Rough figures, taken from calculations and perturbed at random

o-HfO2 (Pca21), F_O-V_Hf complex by approximate HSE06 (remark: F_O–v_Hf can rearrange into a lower defect) -> -1/-3 charge-state transition energy above the VBM 1.97 eV
wurtzite AlN (P63mc), one C atom in place of a host N atom and a vacant Al site side by side by approximate HSE06 (remark: C_N–v_Al can rearrange into a lower defect; v_Al can rearrange into a lower defect) -> fixed-charge binding energy (q = -3) 0 eV
alpha-GaN, complex of the As-on-N substitution and the S-on-N substitution at nearest-neighbour separation by approximate HSE06 -> neutral complex dissociation energy -0.66 eV
4H-SiC, 1NN complex of substitutional Mg on the Si site with the As_Si substitutional defect by approximate HSE06 -> transition level above valence band (0/-1) 0.53 eV
silicon, S on Si's site next to Sb on Si's site by approximate HSE06 -> binding energy, neutral complex from neutral partners 1.08 eV
wurtzite ZnO, substitutional Mg on the Zn sublattice beside Mg on the Zn site by approximate HSE06 -> binding energy (attraction positive) for Mg_Zn(0) + Mg_Zn(0) → Mg_Zn–Mg_Zn(0) 0.2 eV
β-Ga2O3, Sn_Ga-Ti_Ga complex by approximate HSE06 -> transition level above valence band (+2/+1) 2.94 eV